Task: estimate the ML-r2SCAN+rVV10 result for the (0001) surface of InTa3Se6 in P6322.
Answer: E_vac − EF 4.1 eV

Q: What does ML-r2SCAN meta-GGA give for Ga2 Ni1 Ti1 V4 in P-4m2?
A: The predicted band gap is 0.0 eV.

Task: estimate the ML-r2SCAN meta-GGA result for C2 N1 Sc6 in P4_2/mnm.
Answer: shear modulus 73 GPa

Q: What does ML-r2SCAN meta-GGA give for B5 Cu3 Hf1 O5 Te3 Y3 in Cmme?
A: The compression modulus is 92 GPa.

Task: estimate the ML model of a learned potential result for amorphous Ta58Au23Sr11U8 oxide.
Answer: volumetric mass density 5.9 g/cc

Task: estimate the ML-r2SCAN meta-GGA result for TiV6Ni3Mo2C12 in Pm.
Answer: predicted band gap 0.0 eV

Q: What does ML-HSE06 hybrid DFT give for Y substituting for Cd in Cd1 Te1 in P6_422 (remark: further charges may be stable)?
A: The (+1/0) charge transition level above the VBM is 0.9 eV.

Q: What does ML-HSE06 hybrid DFT give for the (101) face of F4 Sn1 in I4_1/a (from the bulk band edges)?
A: The E_vac − E_VBM is 12.1 eV.

Q: What does ML-r2SCAN meta-GGA give for the (20-21) face of Al1 Mn3 in P6_3/mmc?
A: The E_vac − EF is 4.3 eV.

Q: What does ML-r2SCAN meta-GGA give for Sm3Ru6Ga2 in Im-3m?
A: The shear modulus is 44 GPa.

Q: What does ML-HSE06 + SOC give for In0.375Al0.625As/In0.875Al0.125As0.75P0.25 on InP(001) (remark: this method failed a lab check)?
A: The CBO (In0.875Al0.125As0.75P0.25 relative to In0.375Al0.625As) is -0.6 eV.

Q: What does ML-r2SCAN meta-GGA give for the HfW2/GaN(10-10) interface?
A: The γ_int is 0.6 J m-2.